According to ML-r²SCAN, Ca4La2Y6Ag3Ru15 (space group P4/mbm) has a figure of merit ρλ along the optimal transport axis of 12 ×10⁻¹⁶ Ω m². According to ML-r²SCAN, C15 Hf8 Sc4 Ta4 (space group R-3m) has a figure of merit ρλ along the optimal transport axis of 20 ×10⁻¹⁶ Ω m². At the ML-r²SCAN level, Ca3Ta2TiCo2Sn (space group P-3m1) shows a figure of merit ρλ along the optimal transport axis of 19 ×10⁻¹⁶ Ω m². According to ML-r2SCAN+rVV10, As2 Ba6 Mg17 Sr2 Zr1 (space group Pm) has a figure of merit ρλ along the optimal transport axis of 33 ×10⁻¹⁶ Ω m².